Estimates for ideal, clean interfaces

Task: estimate the ML-estimated r²SCAN+rVV10 result for Ta2B(001) on ilmenite-type CaSnO3(01-12) (remark: this method failed a lab check: work of separation).
Answer: work of separation 2.8 J/m²

Task: estimate the ML-estimated r²SCAN+rVV10 result for TaB2(10-12) on ZnIn2Te4(100) (remark: this method failed a lab check: work of separation).
Answer: work of separation 1.61 J/m²